Compound; Symmetry; Method; Rigidity modulus [GPa]
H4S5Sr3; C2, no. 5; ML-r2SCAN+rVV10; 13.8
TaMnPt6; P4/mmm; ML-r2SCAN; 104